{"formula": "Pb(100)/monolayer InSe junction", "xc": "ML-r2SCAN+rVV10", "unrelaxed work of separation W_sep [J/m^2]": 0.30}